Output of a DFT surrogate for known or invented materials (not simulated directly).

We ran ML-r2SCAN+rVV10 with HSE06 band edges on cubic Li2Se (110) on rhombohedral MgB9N (10-11) and found that its band offset VBM(Li2Se) − VBM(MgB9N) is -1.14 eV.
When rock-salt KF (100) on cubic Rb2S (110) is calculated with ML-r2SCAN+rVV10 with HSE06 band edges, the band offset VBM(KF) − VBM(Rb2S) is -4.27 eV.
We ran ML-r2SCAN+rVV10 with HSE06 band edges on rhombohedral RbLaS2 (10-14) on hexagonal YCuO2 (11-20) and found that its band offset VBM(RbLaS2) − VBM(YCuO2) is -0.08 eV.
When stannite Cu2CdSnTe4 (101) on cubic InAs (111)A is calculated with ML-r2SCAN+rVV10 with HSE06 band edges, the band offset VBM(Cu2CdSnTe4) − VBM(InAs) is 0.10 eV.
When monoclinic Cu2GeSe3 (010) on cubic CrN (100) is calculated with ML-r2SCAN+rVV10 with HSE06 band edges, the band offset VBM(Cu2GeSe3) − VBM(CrN) is 0.53 eV.
When Fm-3m Li2S(110) on Pnma Ca2Sn(100) is calculated with ML-r2SCAN+rVV10 with HSE06 band edges, the band offset VBM(Li2S) − VBM(Ca2Sn) is -3.54 eV.
We ran ML-r2SCAN+rVV10 with HSE06 band edges on orthorhombic MgGeN2 (100) on rock-salt MgO (100) and found that its band offset VBM(MgGeN2) − VBM(MgO) is 1.41 eV.
We ran ML-r2SCAN+rVV10 with HSE06 band edges on orthorhombic Sr2Si (001) on cubic Ba2MgWO6 (111) and found that its band offset VBM(Sr2Si) − VBM(Ba2MgWO6) is 4.03 eV.
We ran ML-r2SCAN+rVV10 with HSE06 band edges on P21/c Ag2SiS3(001) on I4/mmm PbF4(001) and found that its band offset VBM(Ag2SiS3) − VBM(PbF4) is 3.21 eV.
We ran ML-r2SCAN+rVV10 with HSE06 band edges on mullite-type Bi2Al4O9 (010) on fergusonite GdNbO4 (22-1) (remark: 4f levels left out) and found that its band offset VBM(Bi2Al4O9) − VBM(GdNbO4) is 0.69 eV.
We ran ML-r2SCAN+rVV10 with HSE06 band edges on hexagonal GaN (11-20) on orthorhombic PdS2 (001) and found that its band offset VBM(GaN) − VBM(PdS2) is -0.89 eV.
We ran ML-r2SCAN+rVV10 with HSE06 band edges on cubic BaTe (100) on cubic MgSe (100) and found that its band offset VBM(BaTe) − VBM(MgSe) is 0.43 eV.
When tetragonal CuGaSe2 (110) on cubic Ar (111) is calculated with ML-r2SCAN+rVV10 with HSE06 band edges, the band offset VBM(CuGaSe2) − VBM(Ar) is 5.40 eV.
When anti-Ruddlesden-Popper Ca4P2O (001) on cubic CsPbBr3 (100) is calculated with ML-r2SCAN+rVV10 with HSE06 band edges, the band offset VBM(Ca4P2O) − VBM(CsPbBr3) is 0.10 eV.
We ran ML-r2SCAN+rVV10 with HSE06 band edges on P4/nmm Ba2OTe(001) on Pnnm CaBr2(110) and found that its band offset VBM(Ba2OTe) − VBM(CaBr2) is 3.54 eV.
We ran ML-r2SCAN+rVV10 with HSE06 band edges on antiperovskite Na3OCl (110) on palmierite-type Ba3V2O8 (0001) and found that its band offset VBM(Na3OCl) − VBM(Ba3V2O8) is 1.72 eV.